Formula & Space group & System & Theory & Remark & Result \\
\hline
crystalline VC gate on a-ZrO$_2$, interfacial oxygen 4.5 nm⁻² & - & - & ML-r2SCAN & a learned potential made the glass & unrelaxed W$_{sep}$ 3.7 J/m^2 \\
amorphous Si63La23Hf14 oxide & - & - & ML-r²SCAN+rVV10 & a learned potential made the glass & mass density ρ$_m$ 4.3 g/cm^3 \\
Ba$_{0.5}$Sr$_{0.5}$TiO$_3$/PbHfO$_3$ heterojunction, (001) orientation, at the in-plane lattice constant of LaGa$_{0.25}$Sc$_{0.75}$O$_3$ & - & - & an ML model of a dielectric-dependent hybrid + SOC & this method failed a lab check & conduction-band edge of PbHfO$_3$ above that of Ba$_{0.5}$Sr$_{0.5}$TiO$_3$ 0.5 eV \\
Mg$_{0.125}$Zn$_{0.875}$O/Mg$_{0.0625}$Zn$_{0.9375}$O heterojunction, (10$\bar{1}$0) orientation, at the in-plane lattice constant of GaN & - & - & ML-HSE06 + SOC & this method failed a lab check & valence-band edge of Mg$_{0.125}$Zn$_{0.875}$O above that of Mg$_{0.0625}$Zn$_{0.9375}$O -0.1 eV \\
LaSc5P4 & P4/mmm & - & ML-r2SCAN & - & predicted band-gap energy 0.0 eV \\
V(110) contact to Gd$_3$GaO$_6$(110) & - & - & ML-r²SCAN+rVV10 with HSE06 band edges & this method failed a lab check; 4f levels left out & n-SBH 1.3 eV \\
amorphous Ge23As9S68 & - & - & ML-r²SCAN+D3 & a learned potential made the glass & predicted gap without tail states 2.4 eV \\
ordered CuIn$_{0.5}$Al$_{0.5}$Se$_{0.5}$Te$_{1.5}$ & R3m, #160 & - & ML-r2SCAN & - & effective hole mass 0.5 m₀ \\
Y$_5$Sn$_3$/BAs(110) interface & - & - & ML-r2SCAN & - & γ$_{int}$ -0.4 J/m^2 \\
TaRh3 on c-BN(110) & - & - & ML-r2SCAN & - & γ$_{int}$ 4.0 J/m^2 \\
ReVBa$_2$O$_8$ & I$\bar{4}$, #82 & - & ML-GW (G0W0 from r²SCAN) & - & predicted band-gap energy 5.2 eV \\
Al$_2$S$_3$ & R$\bar{3}$c, #167 & vacancy-mediated Al self-diffusion, ion charge: 3, path: the easiest & ML-r²SCAN on a learned potential's paths & - & diffusion energy barrier 1.3 eV \\
Al$_2$ZnIrBa & P4/mmm, #123 & - & ML-r2SCAN & - & B$_0$ 80 GPa \\
Pd$_4$RhLa & Cmmm, #65 & - & ML-r2SCAN & - & E$_f$ -0.5 eV atom⁻¹ \\
Ir(001) bonded to NiSi$_2$(111) (fluorite type) & - & - & ML-r²SCAN+rVV10 & this method failed a lab check & W$_{sep}$ 4.7 J/m^2 \\
NbPd$_3$(112)/ScRh$_3$(110) junction & - & - & ML-r²SCAN+rVV10 & this method failed a lab check & W$_{sep}$ 4.5 J/m^2 \\